Calculated results with some random noise added

diamond cubic Si [Fd-3m], Au on Si's site next to interstitial F / approximate HSE / transition level above valence band (+2/+1): 0.61 eV
HfZrO4 [Pc], N on O's site next to W on Hf's site, an ordered alloy / approximate HSE (remark: the host may rearrange around N_O–W_Hf(+7); N_O–W_Hf(+7) may not be converged; N_O–W_Hf(+5) may not be converged; a level of N_O–W_Hf may be missing) / transition level above valence band (+7/+5): 0.78 eV
4H-silicon carbide [P6₃mc, No. 186], complex of F in an interstitial position and vanadium on the Si site / approximate HSE / transition level above valence band (0/-1): 1.31 eV
β-silicon nitride [P6₃/m, No. 176], complex of C on the Si site and Al on the Si site / approximate HSE / transition level above valence band (-2/-3): 4.49 eV
cubic yttrium oxide, complex of H in an interstitial position and Al on the Y site / approximate HSE / transition level above valence band (+2/+1): 0.44 eV
disilicon dinitride oxide [Cmc2₁, No. 36], complex of F on the O site and B on the Si site / approximate HSE (remark: B_Si–F_O(-2) is lower with its parts further apart; the host may rearrange around B_Si–F_O(-2)) / transition level above valence band (0/-2): 6.17 eV
HfSiO4 [I41/amd], F on O's site next to Ti on Hf's site / approximate HSE / transition level above valence band (0/-1): 5.5 eV
2H-aluminum nitride, nitrogen–aluminum divacancy / approximate HSE / transition level above valence band (+3/+2): 0.32 eV
quartz (silica) [P3₂21, No. 154], complex of an O-site vacancy and B on the Si site / approximate HSE / transition level above valence band (0/-1): 5.03 eV
monoclinic HfO2 [P21/c], Ba on Hf's site next to a vacancy of O / approximate HSE / transition level above valence band (-2/-3): 5.63 eV
zinc-blende GaP [F-43m], Mg on Ga's site next to a vacancy of P / approximate HSE / transition level above valence band (+2/0): 0.03 eV
theta-alumina, complex of H in an interstitial position and an O-site vacancy / approximate HSE (remark: the atom fills the vacancy) / transition level above valence band (+3/+1): 1.88 eV
zinc-blende GaAs [F-43m], In on Ga's site next to a vacancy of Ga / approximate HSE (remark: In_Ga–v_Ga can rearrange into a lower defect) / transition level above valence band (-1/-2): 0.17 eV
monoclinic ZrO2 [P21/c], Cl on O's site / approximate HSE / transition level above valence band (0/-1): 5.18 eV
rhombohedral lanthanum aluminate [R3̄c, No. 167], complex of Hf on the Al site and F on the O site / approximate HSE / transition level above valence band (+2/+1): 5.28 eV
bixbyite indium oxide [Ia3̄, No. 206], complex of Ge on the In site and C on the O site / approximate HSE (remark: at or just beyond a band edge in HSE06) / transition level above valence band (+3/0): 2.43 eV
MgO [Fm-3m], N on O's site next to Sc on Mg's site / approximate HSE / transition level above valence band (+1/0): 1.3 eV
hexagonal lanthanum oxide [P3̄m1, No. 164], complex of a La-site vacancy and Y on the La site / approximate HSE (remark: the host may rearrange around Y_La–v_La(-1)) / transition level above valence band (-1/-3): 1.67 eV
cuprous oxide [Pn3̄m, No. 224], complex of an O-site vacancy and Zn on the Cu site / approximate HSE / transition level above valence band (0/-1): 2.01 eV
beta-gallium oxide, Zn on the Ga site / approximate HSE / transition level above valence band (+1/0): 0.97 eV
wurtzite gallium nitride, complex of Li on the Ga site and Ca on the Ga site / approximate HSE (remark: the host may rearrange around Ca_Ga–Li_Ga(0)) / transition level above valence band (0/-2): 1.06 eV
2H-tungsten diselenide, complex of H in an interstitial position and Cl on the Se site / approximate HSE / transition level above valence band (+1/0): 0.58 eV
B3 aluminum arsenide, arsenic–aluminum divacancy / approximate HSE / transition level above valence band (+2/+1): 0.19 eV
rutile titanium dioxide, complex of Nb on the Ti site and Mg on the Ti site / approximate HSE (remark: sensitive to the host's soft mode; the host may rearrange around Mg_Ti–Nb_Ti(+1)) / transition level above valence band (+1/-1): 0.06 eV